Machine-learning estimates.

1. tetragonal BiIn2As(110) slab in I-42d: ML-r2SCAN+rVV10 specific surface energy 0.53 J/m²
2. orthorhombic CuRbO2 in Cmcm: ML-HSE06, on the structure from r2SCAN high-frequency dielectric constant (HSE06) 3.18
3. tetragonal FeSc5Mg8La6 in P4mm: ML-r2SCAN meta-GGA estimated VBM–CBM gap 0.00 eV
4. cubic Al16Pd7Sc6 in Fm-3m, migration of the Al interstitial, path: the easiest: ML-r2SCAN on a learned potential's paths migration barrier 2.01 eV
5. monoclinic UAgSmO5 in Cc: ML-r2SCAN meta-GGA (remark: 4f levels left out) estimated VBM–CBM gap 1.61 eV
6. rhombohedral magnesium cyanamide (MgCN2) in R-3m, Cr_{Mg}, growth conditions giving the lowest defect formation energy: ML-r2SCAN with HSE06 band edges (remark: further charges may be stable) formation energy with the Fermi level at midgap 1.59 eV
7. Ca4C2BiSb in P-6m2: ML-r2SCAN meta-GGA shear modulus of elasticity 28.4 GPa
8. monolayer HfSe2/Pd(111): ML-r2SCAN+rVV10 Wad (unrelaxed) 1.23 J/m²